Output of a DFT surrogate:

At the ML-r²SCAN+U level, FrAcNi2O6 (space group Pna21) shows a ZPE of 63.5 meV per atom. At the ML-r²SCAN+U level, MnSnBO6 (space group C2/c, no. 15) shows a ZPE of 89 meV per atom. At the ML-r²SCAN+U level, NaLi2Co4F13 (space group R32, no. 155) shows a ZPE of 53.6 meV per atom. At the ML-r²SCAN+U level, NbAsO4 (space group Cmcm) shows a ZPE of 69.0 meV per atom. At the ML-r²SCAN+U level, BaCr2O4 (space group Pmmn) shows a ZPE of 67.3 meV per atom. At the ML-DFT (r2SCAN) level, Ca3In2Ti3O12 (space group Ia-3d) shows a ZPE of 66.2 meV per atom. At the ML-r²SCAN+rVV10 level, Bi2As2S3 (space group I4/mmm, no. 139) shows a ZPE of 26.0 meV per atom. At the ML-r²SCAN+U level, Ba3NiTa2S9 (space group P-3m1, no. 164) shows a ZPE of 33.1 meV per atom. At the ML-r²SCAN+U level, Ca3Mn2TiO9 (space group P-3m1, no. 164) shows a ZPE of 67.1 meV per atom. At the ML-DFT (r2SCAN) level, KCuTe (space group Cmcm, no. 63) shows a ZPE of 19.9 meV per atom. At the ML-DFT (r2SCAN) level, Zr2(CN2)N2 (space group Immm, no. 71) shows a ZPE of 91 meV per atom. At the ML-DFT (r2SCAN) level, Rb2ZrTe3O12 (space group P-1, no. 2) shows a ZPE of 66.3 meV per atom. According to ML-r²SCAN+rVV10, SrSnOTe (space group P6_3/m, no. 176) has a ZPE of 31.4 meV per atom. According to ML-DFT (r2SCAN), antiperovskite Co3ZnN has a ZPE of 51.4 meV per atom. According to ML-r²SCAN+U, CdV3O7 (space group Pnma, no. 62) has a ZPE of 72.5 meV per atom. According to ML-DFT (r2SCAN), Tl2Mg3Te4 (space group Pnma, no. 62) has a ZPE of 21.6 meV per atom.